{"formula": "amorphous B39Sb38Ti23 oxide", "xc": "ML-r²SCAN", "remark": "a learned potential made the glass", "low-frequency dielectric constant": 12.0}
{"formula": "Hf7C10", "sg": "C2/m", "xc": "ML-r²SCAN", "shear modulus μ [GPa]": 155}
{"formula": "Zr12GeTe2As3Se6", "sg": "Pmmm, orthorhombic", "xc": "ML-HSE06", "estimated energy band gap [eV]": 0.00}
{"formula": "film of MgRu on a-HfO2", "xc": "ML-r²SCAN", "remark": "a learned potential made the glass; this method failed a lab check", "effective gate work function φm,eff [eV]": 3.37}
{"formula": "SrSnO3/BiYO3 grown on BaSnO3(001)", "xc": "an ML model of a dielectric-dependent hybrid + spin-orbit coupling", "remark": "this method failed a lab check", "ΔEc (second layer relative to the first layer) [eV]": 1.29}
{"formula": "Al7Y8SbO24", "sg": "P-1, triclinic", "xc": "ML-r²SCAN", "remark": "without LO-TO splitting", "highest Γ-point phonon frequency [1/cm]": 736}
{"formula": "amorphous Ga2Hf2O7 on GaAs", "xc": "ML-r2SCAN with hybrid band edges", "remark": "a learned potential made the glass; this method failed a lab check", "electron injection barrier [eV]": 1.22}
{"formula": "MgBaAsF", "sg": "P4/nmm, tetragonal", "case": "Si_As center", "xc": "ML-DD-RSH-CAM", "remark": "further charges may be stable", "trap level Et − Ev (0/1−) [eV]": 1.39}
{"formula": "RbI(100) [Fm-3m] on top of CaF2(110) [Fm-3m], lattice match 2", "xc": "ML-r2SCAN+rVV10", "remark": "this method failed a lab check", "work of separation per unit area [J m-2]": 0.30}
{"formula": "RhGeS", "sg": "R3c, rhombohedral", "xc": "ML-r2SCAN+rVV10", "bulk modulus K [GPa]": 141}
{"formula": "(001)-oriented CuCaTe2 surface", "sg": "P4/nmm, tetragonal", "xc": "ML-r2SCAN+rVV10", "electron work function [eV]": 5.44}
{"formula": "Pt3Rh7Si4", "sg": "C2/m", "case": "(112) surface", "xc": "ML-r²SCAN", "electron work function [eV]": 4.99}